Learned estimates of DFT results for possibly hypothetical materials:

ML-r2SCAN+rVV10 run on In2SnAs3 (#44) finished: plasma energy = 3.59 eV
ML-r2SCAN+rVV10 run on BiAs2 (#12) finished: plasma energy = 1.91 eV
ML-r2SCAN+rVV10, from the Fermi surface run on La3Bi18As6P2Se8 (Cm) finished: average plasma frequency = 2.48 eV
ML-r²SCAN run on V7In (#139) finished: plasma energy = 2.57 eV
ML-r²SCAN run on Pt6IrZn (P4/mmm) finished: plasma energy = 4.77 eV
ML-r²SCAN run on NdIr2Os (#180) finished: plasma energy = 2.97 eV
ML-r²SCAN run on Cu3Cd2Al (#213) finished: plasma energy = 4.12 eV
ML-r²SCAN run on BMoAl2Sb2 (#99) finished: plasma energy = 3.64 eV
ML-r²SCAN run on RhPt4Au3 (#19) finished: plasma energy = 4.20 eV
ML-r²SCAN run on Pd2CuHg3 (P-3m1) finished: plasma energy = 6.95 eV
ML-r²SCAN run on Lu12Ir4WO4 (#71) finished: plasma energy = 2.04 eV
ML-r²SCAN run on NdAl4Si (Cmmm) finished: plasma energy = 5.38 eV
ML-r²SCAN run on Y6CoZn5 (#65) finished: plasma energy = 2.91 eV
ML-r²SCAN run on Mg13Al4Zn2Cu3Ag2 (#157) finished: plasma energy = 5.05 eV
ML-r²SCAN run on SnC2Ga2 (#139) finished: plasma energy = 4.98 eV
ML-r²SCAN run on Cu2P3 (#167) finished: plasma energy = 4.09 eV
ML-r²SCAN run on Al2GaCu6S9 (#8) finished: plasma energy = 1.88 eV
ML-r²SCAN run on MgPtIn2 (#63) finished: plasma energy = 5.59 eV
ML-r²SCAN run on Na3B20 (#65) finished: plasma energy = 2.59 eV
ML-r2SCAN+rVV10 run on CeAsN (C2/m) finished: plasma energy = 1.35 eV
ML-r²SCAN run on Ca3NiGa3Ge2 (#139) finished: plasma energy = 3.37 eV
ML-r²SCAN run on Sc3Pd4In (#123) finished: plasma energy = 5.25 eV
ML-r²SCAN run on Sm4Ge8Pd3Rh9 (Imma) finished: plasma energy = 2.65 eV
ML-r²SCAN run on LaY2Fe9 (#166) finished: plasma energy = 2.84 eV
ML-r²SCAN run on ScTa5Fe4 (P4/mmm) finished: plasma energy = 3.31 eV
ML-r²SCAN run on Ba7Y5 (Cmmm) finished: plasma energy = 1.45 eV
ML-r²SCAN run on Fe3Co3Pd4SeS11 (R-3m) finished: plasma energy = 1.59 eV
ML-r2SCAN, from the Fermi surface run on ThCoAs (#62) finished: average plasma frequency = 1.41 eV
ML-r²SCAN run on Co3AgGa4 (#123) finished: plasma energy = 4.41 eV
ML-r²SCAN run on Y6CoSn2 (#225) finished: plasma energy = 2.13 eV
ML-r2SCAN+rVV10 run on Sr2In12NiBi6 (#166) finished: plasma energy = 3.24 eV
ML-r²SCAN run on Au4ZnSn (P2/m) finished: plasma energy = 7.00 eV